Estimates for ideal, clean interfaces

Formula & Method & Remark & Result \\
\hline
film of Im-3m Mo (111) on Pna2_1 CdP2 (100) & ML-r2SCAN+rVV10 & this method failed a lab check: work of separation & separation work 2.34 J/m2 \\
Ca(001) on Sn-ended SrSnO3(010) (orthorhombic perovskite structure) & ML-r2SCAN+rVV10 & this method failed a lab check: a work of adhesion's change between two substrates & ideal work of separation (W_sep) 3.26 J/m2 \\
film of Im-3m V (111) on Cmcm Fe3Al2Si4 (001) & ML-r2SCAN+rVV10 & - & separation work 5.14 J/m2 \\
Fm-3m TiC(100) on R-3 BiI3(0001) & ML-r2SCAN+rVV10 & this method failed a lab check: work of separation & separation work 0.36 J/m2 \\
film of R3c BiFeO3 (11-20) on P-4m2 AlGaAs2 (100) [zincblende (110)] & ML-r2SCAN+rVV10 & - & separation work 1.89 J/m2 \\
CuAu (101) bonded to YAlO3 (001) & ML-r2SCAN+rVV10 & this method failed a lab check: a work of adhesion's change between two substrates & ideal work of separation (W_sep) 1.23 J/m2 \\
film of C2/m TiO (001) on P-6m2 ZrTe (10-10) & ML-r2SCAN+rVV10 & - & separation work 1.19 J/m2 \\
film of Fm-3m LiBr (100) on Cmcm InPO4 (011) & ML-r2SCAN+rVV10 & - & separation work 0.82 J/m2 \\
Sn(100) on ScN(001) (rock salt structure) & ML-r2SCAN+rVV10 & this method failed its lab check & ideal work of separation (W_sep) 0.76 J/m2 \\
film of Fm-3m Co2MnSi (110) on F-43m BeTe (110) & ML-r2SCAN+rVV10 & this method failed a lab check: work of separation & separation work 1.69 J/m2 \\
P63/mcm Zr5Si3(10-10) on R-3m B13C2(01-12) & ML-r2SCAN+rVV10 & - & separation work 4.55 J/m2 \\
Cu(111) on O-ended PdCoO2(0001) (delafossite structure) & ML-r2SCAN+rVV10 & this method has passed no lab check, and failed one on pairs that react & ideal work of separation (W_sep) 3.05 J/m2 \\